ML-r²SCAN gives the (111) Y3Ag3Sb4 surface [I-43d] a surface energy per unit area of 0.88 J m⁻².